Estimates, from a fitted model

For each compound: ML-estimated lattice parameter [angstroms]; ML-estimated Debye temperature Θ_D [K]; ML-estimated formation enthalpy [eV/atom]; ML-estimated Young's modulus [gigapascals]; ML-estimated thermal conductivity [W/(m K)]
rhombohedral Bi3LaCl12 (space group R-3c) 10.26 161 -1.44 25 0.401
SnRu (space group Pm-3m) 3.610 319 -0.21 180 33.2
tetragonal I3SV (space group P-421m) 10.61 132 -0.50 20 0.72
SrNi3V2O7F3 (space group P32) 7.84 456 -2.36 120 2.41
tetragonal Sn7Zn2Yb (space group I4/mmm) 5.986 194 -0.22 66 18.5
cubic TiC0.9033N0.0577 (space group Fm-3m) 4.766 932 -1.00 470 38.7
rhombohedral Sm4CI6O (space group R3m) 9.09 149 -1.78 36 0.77
Ti0.9936Nb3.9744Al0.392Si2.648 (space group P63/mcm) 7.64 506 -0.69 280 13.9